Properties predicted by machine learning for materials that may not exist (not simulated directly):

Crystal & Space group & Case & Method & Remark & Result \\
\hline
MgGa$_2$SiAs$_4$ & No. 121 & Ge incorporated on the Ga sublattice & ML-DD-RSH-CAM & further charges may be stable & transition level ε(+/0) measured from the VBM 1.65 eV \\
CdIn(112) surface & No. 129 & - & ML-r²SCAN+rVV10 & - & surface energy σ 0.57 J/m^2 \\
bcc Cr(100)/cubic BeS(110) & - & - & ML-r²SCAN+rVV10 with HSE06 band edges & this method failed a lab check & Schottky barrier to the conduction band 1.35 eV \\
hexagonal GaN(11$\bar{2}$0)/orthorhombic BaCO$_3$(101), lattice match 2 & - & - & ML-r²SCAN+rVV10 with HSE06 band edges & - & valence band offset E$_v$(film) − E$_v$(substrate) 1.56 eV \\
amorphous Fe50Hf42Nb8 oxide & - & - & ML-r²SCAN+rVV10 & a learned potential made the glass & Young's modulus E 118 GPa \\
non-crystalline 88.9SiO$_2$-8.9Ta$_2$O$_5$-2.2Sc$_2$O$_3$ (mol%) & - & - & ML-r2SCAN & a learned potential made the glass & estimated gap with tail states 4.21 eV \\
Sr$_2$Zr$_3$O$_8$ & No. 12 & Tc incorporated on the Zr sublattice & ML-DD-RSH-CAM & further charges may be stable & transition level ε(+/0) measured from the VBM 2.96 eV \\
lanthanum stannate & No. 121 & - & ML-r²SCAN and HSE06 & - & electronic dielectric constant 4.01 \\